| compound | space group | system | theory | remark | result |
|---|---|---|---|---|---|
| H$_8$C$_6$N$_4$ClF | P-1, triclinic | - | ML-r2SCAN with spin–orbit coupling | - | valence spin splitting coefficient α 0.0000 eV Å |
| palladium arsenide PdAs$_2$ | Pnnm, orthorhombic | neutral Pd monovacancy (V$_\text{Pd}$), Pd-rich | ML-r²SCAN | - | unrelaxed formation energy 2.94 eV |
| manganese lanthanum gallium oxide MnLa$_2$GaO$_6$ | P1, triclinic | - | ML-r2SCAN+U | - | gap slope with pressure -22 meV/GPa |
| sodium lithium niobium sulfide Na$_2$Li$_3$Nb$_7$S$_{14}$ | Cm, monoclinic | at 300 K | ML-r²SCAN | - | tunnelling percent of conductivity 6.0 |
| amorphous Zr$_{19.8}$Ga$_{16.2}$O$_{64}$ | - | - | ML-r2SCAN+rVV10 | a learned potential made the glass | mean bond length 2.045 Å |
| C$_{17}$H$_{16}$O$_4$Cr$_2$ | I-43m, cubic | - | ML-r2SCAN+rVV10 | - | cohesive energy 5.01 eV/atom |
| YFe2Ni2B | Cmm2 | - | ML-r²SCAN | - | elastic constant (C13) 99 GPa |
| Rb$_3$Li$_2$U$_2$Cl$_3$O$_7$ | P-1, triclinic | - | ML-r²SCAN | - | r2SCAN gap without the coupling 2.31 eV |